Estimates, from a fitted model

For each compound: ML-estimated mean atomic volume [Å³/atom]; ML-estimated thermal conductivity [W/(m K)]; ML-estimated Debye characteristic temperature [kelvins]
orthorhombic NaP11H12C [Pca2_1, orthorhombic] 14.57, 1.68, 273
monoclinic W4SnK4O16 [P2/c, monoclinic] 15.25, 1.35, 288
BaPrTe6Ni2 28.1, 2.06, 183
Fe8Tm26Ge9 22.7, 1.34, 234
ZnH2SC6O4 11.94, 2.07, 299
BaIn2SiSe6 [P1] 27.9, 0.55, 194
ordered CaSb0.5As0.5 28.6, 1.77, 265
ScSb2 24.2, 16.0, 263
Nd2H9B5S15C4 17.25, 1.96, 267
CaZn0.6Ga1.4 21.8, 29.5, 322
Mg1.7Ge0.3Yb 26.4, 15.0, 248
V2CeO6F2 14.11, 1.93, 335
C7SF4 [P21/c] 13.04, 2.39, 218
Cs3FeO3 23.6, 0.93, 180
YbSi4 18.00, 16.5, 425
ZnH3O2 9.92, 3.54, 325
BaCsPS4 29.4, 0.83, 180
NaTb2Ag3S5 21.6, 0.77, 243
ErB2O3 11.24, 8.8, 492
TbTl2S2F7 18.72, 0.62, 170
Rb0.94Cs0.06CoCl3 25.8, 1.04, 189
Rh2Ba3B6S15 20.6, 1.43, 261
Ni3BH3O3F3 9.57, 2.67, 398
Fe6YSi6 12.69, 5.5, 642